Estimated by a model fitted to DFT

When Sr(10-11) grown on La2Si2O7(001) is calculated with ML-predicted r2SCAN+rVV10 (remark: this method failed a lab check: work of separation), the work per unit area to separate the interface into two free surfaces is 1.12 J/m^2.
We ran ML-predicted r2SCAN+rVV10 on Sn(100) grown on GeSb2Te4(0001) (remark: this method failed a lab check: work of separation) and found that its work per unit area to separate the interface into two free surfaces is 0.39 J/m^2.
We ran ML-predicted r2SCAN+rVV10 on Pd(001)/TiAl-ended antiperovskite-type Ti3AlN(111) (remark: this method has passed no lab check, and failed one on pairs that react) and found that its reversible work per unit area to separate the interface into two free surfaces is 5.22 J/m^2.
We ran ML-predicted r2SCAN+rVV10 on P4/nmm BaHI(001) on Fm-3m MgO(100) and found that its work per unit area to separate the interface into two free surfaces is 0.23 J/m^2.
We ran ML-predicted r2SCAN+rVV10 on HoRh(111) grown on PbClF(001) (remark: this method failed a lab check: work of separation) and found that its work per unit area to separate the interface into two free surfaces is 1.16 J/m^2.
We ran ML-predicted r2SCAN+rVV10 on Re(0001)/molybdite-type MoO3(100) (remark: this method failed a lab check: a work of adhesion's change between two substrates) and found that its reversible work per unit area to separate the interface into two free surfaces is 1.33 J/m^2.
When Pm-3m ScPt(110) on P63/mmc C(0001) is calculated with ML-predicted r2SCAN+rVV10, the work per unit area to separate the interface into two free surfaces is 0.65 J/m^2.
We ran ML-predicted r2SCAN+rVV10 on TaRu(101) grown on Hf3Ge2(110) and found that its work per unit area to separate the interface into two free surfaces is 4.24 J/m^2.
We ran ML-predicted r2SCAN+rVV10 on BaNbO3(100) grown on YCuS2(100) (remark: this method failed a lab check: work of separation) and found that its work per unit area to separate the interface into two free surfaces is 0.96 J/m^2.
When TaSb2(10-1) grown on NbAu2(10-10) is calculated with ML-predicted r2SCAN+rVV10, the work per unit area to separate the interface into two free surfaces is 2.83 J/m^2.
We ran ML-predicted r2SCAN+rVV10 on NiAs(10-11) grown on MnPt(101) and found that its work per unit area to separate the interface into two free surfaces is 2.74 J/m^2.
We ran ML-predicted r2SCAN+rVV10 on Cu3Al(001) grown on BaO2H2(001) (remark: this method failed a lab check: work of separation) and found that its work per unit area to separate the interface into two free surfaces is 0.87 J/m^2.
When Pm-3m ScAl3(100) on P4/mmm SrNb4O6(001) is calculated with ML-predicted r2SCAN+rVV10, the work per unit area to separate the interface into two free surfaces is 1.97 J/m^2.
When LuIr2(111) grown on Al(100) is calculated with ML-predicted r2SCAN+rVV10, the work per unit area to separate the interface into two free surfaces is 4.2 J/m^2.
We ran ML-predicted r2SCAN+rVV10 on V(100) grown on NbAu2(11-20) and found that its work per unit area to separate the interface into two free surfaces is 3.88 J/m^2.
When P4/mmm Ba2Nb5O9(001) on Pnma YF3(010) is calculated with ML-predicted r2SCAN+rVV10 (remark: this method failed a lab check: work of separation), the work per unit area to separate the interface into two free surfaces is 0.81 J/m^2.
When Ti6Ge5(010) grown on Nb(110) is calculated with ML-predicted r2SCAN+rVV10, the work per unit area to separate the interface into two free surfaces is 3.75 J/m^2.
When Co2AlSi2(0001) grown on ScAl3C3(0001) is calculated with ML-predicted r2SCAN+rVV10 (remark: this method failed a lab check: work of separation), the work per unit area to separate the interface into two free surfaces is 1.86 J/m^2.
We ran ML-predicted r2SCAN+rVV10 on KI(110) grown on ScF3(110) and found that its work per unit area to separate the interface into two free surfaces is 0.58 J/m^2.
When P213 CoSi(111) on 4H SiC(0001)B is calculated with ML-predicted r2SCAN+rVV10 (remark: this method failed a lab check: work of separation), the work per unit area to separate the interface into two free surfaces is 3.97 J/m^2.
When DyH2(111) grown on NbB(010) is calculated with ML-predicted r2SCAN+rVV10, the work per unit area to separate the interface into two free surfaces is 2.65 J/m^2.
When Fm-3m LaBi(100) on P212121 BaSiO3(001) is calculated with ML-predicted r2SCAN+rVV10 (remark: this method failed a lab check: work of separation), the work per unit area to separate the interface into two free surfaces is 0.86 J/m^2.
We ran ML-predicted r2SCAN+rVV10 on Ni3Ge(100) grown on Co2B(110) and found that its work per unit area to separate the interface into two free surfaces is 4.74 J/m^2.
When Pd(111) grown on Sc2O3(100) is calculated with ML-predicted r2SCAN+rVV10 (remark: this method failed a lab check: work of separation), the work per unit area to separate the interface into two free surfaces is 1.4 J/m^2.